Estimates for ideal, clean interfaces

| formula | functional | work of interfacial separation [J/m^2] |
|---|---|---|
| film of orthorhombic TiSi (210) on tetragonal Nb5Si3 (100) | estimated r2SCAN+rVV10 | 3.6 |
| P63/m Nb3Se4(10-10) on P-3m1 HfTe2(0001) | estimated r2SCAN+rVV10 | 0.8 |